Estimates, from a fitted model

ML-estimated heat of formation [eV atom⁻¹]:
BeCl = -1.21
AgLuK2F6 = -3.14
Br2O5 = 0.03
monoclinic Cd3Te2Br2 [C2/c, #15] = -0.71
KAlH2CS5 = -0.66
Ru3Ba2O8 = -1.87
Mo6Rh7 = -0.20
monoclinic MoLi3N3 [Cc, #9] = -0.69
ClBi3 = -0.33
monoclinic Ru4Si5 [C2/m, #12] = -0.55
NbW2 = 0.00
HgSn3Cs8Br18Cl4 = -1.52
CuF4Rb2 = -2.57
LuSmO3 = -3.85
YTe2 = -1.34
RuIn2 = -0.15
Cl2O4 = 0.02
TmTeF = -2.79
C3P4 = 0.45
cubic TaZr [Im-3m, #229] = -0.03
NI3 = 0.35
Al2O5C = -2.75
RhSi3 [Im-3] = -0.16
Co0.95Zn0.05O = -1.30